Values estimated by a neural network for known or invented materials (not calculations)

Within ML-HSE06 + spin-orbit coupling, the interface of Al$_{0.9375}$Ga$_{0.0625}$As$_{0.0625}$Sb$_{0.9375}$ with Ga$_{0.75}$Al$_{0.25}$Sb on a (001) GaSb substrate (remark: this method failed a lab check) is found to have a valence band offset of Al$_{0.9375}$Ga$_{0.0625}$As$_{0.0625}$Sb$_{0.9375}$ with respect to Al$_{0.25}$Ga$_{0.75}$Sb of -0.35 eV.

the interface of In$_{0.5}$Al$_{0.5}$As$_{0.4375}$Sb$_{0.5625}$ with Al$_{0.75}$In$_{0.25}$As on a (001) GaSb substrate was studied in ML-HSE06 + spin-orbit coupling (remark: this method failed a lab check), where its valence band offset of In$_{0.5}$Al$_{0.5}$As$_{0.4375}$Sb$_{0.5625}$ with respect to In$_{0.25}$Al$_{0.75}$As equals 0.32 eV.

the interface of Ge$_{0.96875}$Si$_{0.03125}$ with Ga$_{0.3125}$Al$_{0.6875}$As on a (001) Si$_{0.34375}$Ge$_{0.65625}$ substrate was studied in ML-HSE06 + spin-orbit coupling (remark: this method failed a lab check), where its valence band offset of Si$_{0.03125}$Ge$_{0.96875}$ with respect to Al$_{0.6875}$Ga$_{0.3125}$As equals 1.01 eV.

Within ML-HSE06 + spin-orbit coupling, the interface of In$_{0.6875}$Ga$_{0.3125}$As$_{0.0625}$P$_{0.75}$Sb$_{0.1875}$ with In$_{0.5}$Al$_{0.5}$As$_{0.75}$Sb$_{0.25}$ on a (001) InP substrate (remark: this method failed a lab check) is found to have a valence band offset of In$_{0.6875}$Ga$_{0.3125}$As$_{0.0625}$P$_{0.75}$Sb$_{0.1875}$ with respect to In$_{0.5}$Al$_{0.5}$As$_{0.75}$Sb$_{0.25}$ of -0.13 eV.

Within ML-HSE06 + spin-orbit coupling, the interface of In$_{0.9375}$Al$_{0.0625}$As$_{0.875}$Sb$_{0.125}$ with CdTe$_{0.5}$Se$_{0.5}$ on a (001) Al$_{0.0625}$Ga$_{0.9375}$Sb substrate (remark: this method failed a lab check) is found to have a valence band offset of In$_{0.9375}$Al$_{0.0625}$As$_{0.875}$Sb$_{0.125}$ with respect to CdSe$_{0.5}$Te$_{0.5}$ of 0.35 eV.

Within ML-HSE06 + spin-orbit coupling, In0.25Ga0.75Sb/Al0.125Ga0.875Sb on Cd0.625Mg0.375Te(110) (remark: this method failed a lab check) is found to have a valence band offset of In$_{0.25}$Ga$_{0.75}$Sb with respect to Al$_{0.125}$Ga$_{0.875}$Sb of 0.02 eV.

the interface of Ge$_{0.25}$Si$_{0.75}$ with GaAs on a (001) Si$_{0.5}$Ge$_{0.5}$ substrate was studied in ML-HSE06 + spin-orbit coupling (remark: this method failed a lab check), where its valence band offset of Si$_{0.75}$Ge$_{0.25}$ with respect to GaAs equals -0.13 eV.

Within ML-HSE06 + spin-orbit coupling, the interface of In$_{0.3125}$Al$_{0.6875}$As$_{0.5625}$Sb$_{0.4375}$ with GaSb on a (001) GaSb substrate (remark: this method failed a lab check) is found to have a valence band offset of In$_{0.3125}$Al$_{0.6875}$As$_{0.5625}$Sb$_{0.4375}$ with respect to GaSb of -0.53 eV.

the interface of Al$_{0.25}$In$_{0.75}$P with Ga$_{0.3125}$Al$_{0.6875}$As on a (110) Ge substrate was studied in ML-HSE06 + spin-orbit coupling (remark: this method failed a lab check), where its valence band offset of In$_{0.75}$Al$_{0.25}$P with respect to Al$_{0.6875}$Ga$_{0.3125}$As equals -0.10 eV.

Within ML-HSE06 + spin-orbit coupling, the interface of Ge$_{0.03125}$Si$_{0.96875}$ with Ge$_{0.53125}$Si$_{0.46875}$ on a (001) Si$_{0.75}$Ge$_{0.25}$ substrate (remark: this method failed a lab check) is found to have a valence band offset of Si$_{0.96875}$Ge$_{0.03125}$ with respect to Si$_{0.46875}$Ge$_{0.53125}$ of -0.41 eV.

the interface of Zn$_{0.5625}$Hg$_{0.4375}$Te with Mg$_{0.1875}$Cd$_{0.8125}$Te on a (110) CdTe substrate was studied in ML-HSE06 + spin-orbit coupling (remark: this method failed a lab check), where its valence band offset of Hg$_{0.4375}$Zn$_{0.5625}$Te with respect to Cd$_{0.8125}$Mg$_{0.1875}$Te equals 0.43 eV.

the interface of Hg$_{0.3125}$Mg$_{0.6875}$S$_{0.5625}$Te$_{0.4375}$ with AlSb$_{0.6875}$As$_{0.3125}$ on a (110) CdSe substrate was studied in ML-HSE06 + spin-orbit coupling (remark: this method failed a lab check), where its valence band offset of Hg$_{0.3125}$Mg$_{0.6875}$S$_{0.5625}$Te$_{0.4375}$ with respect to AlAs$_{0.3125}$Sb$_{0.6875}$ equals -1.01 eV.